Machine-learning estimates, not calculations

Within surrogate r2SCAN+rVV10, the titanium(0001)–molybdenum monoboride (112) interface (remark: this method has passed no lab check, and failed one on pairs that react) is found to have a work of separation of 5.15 J/m². Within surrogate r2SCAN+rVV10, tantalum disilicide (0001) grown on FeNi3(100) is found to have a work of separation of 5.48 J/m². Within surrogate r2SCAN+rVV10, magnesium(10-10) grown on hafnium dodecaboride (111) is found to have a work of separation of 3.84 J/m². bcc tungsten(110) grown on silver(111) was studied in surrogate r2SCAN+rVV10, where its work of separation equals 3.34 J/m². lutetium(10-10) grown on titanium monosilicide (110) was studied in surrogate r2SCAN+rVV10, where its work of separation equals 2.93 J/m². Within surrogate r2SCAN+rVV10, ScNi2(111) grown on LaGa2(0001) is found to have a work of separation of 3.35 J/m². LaRh(001) grown on titanium aluminide (101) was studied in surrogate r2SCAN+rVV10, where its work of separation equals 2.59 J/m². chromium monoboride (021) grown on dysprosium oxytelluride (101) was studied in surrogate r2SCAN+rVV10 (remark: this method failed a lab check: work of separation), where its work of separation equals 2.15 J/m².